Every entry in this file is a machine-learned estimate of what the listed functional would return, not a calculated or measured result. Some random noise has been added.

For Fe at an interstitial site next to Cr occupying one C site in C, we find the surrogate HSE06 pair binding energy (energy of the isolated neutral defects minus that of the neutral pair) to be about 5.25 eV.
Based on surrogate HSE06, the binding energy (neutral pair relative to its separate neutral parts, positive if bound) for the nearest-neighbour configuration of Cd on the Al sublattice and the Li-on-Al substitution in Al2O3 (R-3c) is estimated at -0.4 eV.
According to surrogate HSE06, the neutral-state binding energy for a defect pair in Al2O3 (C2/m) with the F_i defect next to a single In atom replacing Al equals about 1.74 eV.
The surrogate HSE06 result for the pair binding energy of an extra Au atom on the monolayer next to Cl occupying one Se site in monolayer WSe2 (remark: all defects neutral) is about 1.13 eV.
Applied to the nearest-neighbour configuration of the Na-on-Si substitution and interstitial Co in 3C-SiC, surrogate HSE06 gives the neutral binding energy (referenced to the two isolated neutral defects, positive if pairing is favoured) as about 2.6 eV.
Property: pairwise binding energy; system: an interstitial Ru atom and one Be atom in place of a host Al atom side by side in LaAlO3 (remark: all defects neutral); surrogate HSE06 value: 3.9 eV.
With the surrogate HSE06 functional, the pair dissociation energy (energy needed to split the neutral pair into isolated neutral defects) for the first-neighbour pair formed by Sn on the Si sublattice and the C_Si substitutional defect in Si3N4 works out to 1.3 eV.
This section concerns the C_F substitutional defect next to Bi occupying one F site in CaF2 (Fm-3m), whose pair binding strength (energy by which the neutral pair lies below its separate neutral constituents) in surrogate HSE06 is 3.5 eV.
Result for a defect pair in In0.5Ga0.5As, with In and Ga in alternate (001) planes (the real alloy is mostly random) with the Zr interstitial next to F at an interstitial site, surrogate HSE06 level, defect-pair binding energy (all species neutral, positive for attraction): 1.37 eV.
Note on a defect pair in tetragonal SrTiO3 with the Co_i defect next to an interstitial Pt atom (remark: all defects neutral): binding energy with surrogate HSE06 is about 0.97 eV.
For the nearest-neighbour configuration of substitutional Sb on the As site and the Te_As substitutional defect in zinc-blende GaAs (remark: all defects neutral), the defect-pair binding energy expected from surrogate HSE06 is 0.72 eV.
What does surrogate HSE06 give for the defect-pair binding energy (all species neutral, positive for attraction) of an interstitial Cl atom adjacent to substitutional Nb on the Ga site in zinc-blende GaSb? about 1.8 eV.
With the surrogate HSE06 functional, the pair binding strength (energy by which the neutral pair lies below its separate neutral constituents) for the nearest-neighbour configuration of Ta occupying one Al site and a single Mg atom replacing Al in α-Al2O3 works out to 6.64 eV.
Within the surrogate HSE06 approximation, the pair binding energy (neutral charge states, negative if unbound) for the nearest-neighbour pair of the Sb-on-As substitution and one Co atom in an interstitial position in In0.5Ga0.5As, with In and Ga in alternate (001) planes (the real alloy is mostly random) takes the value 0.36 eV.
For Cd substituting for Zr in the first coordination shell of F at an interstitial site in ZrSiO4 (I41/amd), we find the surrogate HSE06 neutral-pair binding energy (positive when the pair is more stable than its separate neutral parts) to be 1.49 eV.
The entry for a single Ge atom replacing In directly beside the Ni_i defect in zinc-blende InP records the surrogate HSE06 neutral-pair binding energy (positive when the pair is more stable than its separate neutral parts) as 0.2 eV.
Estimated pair binding energy for a single H atom replacing Se immediately neighbouring Cu at an interstitial site in bulk 2H-WSe2 (remark: all defects neutral) (surrogate HSE06): 1.2 eV.
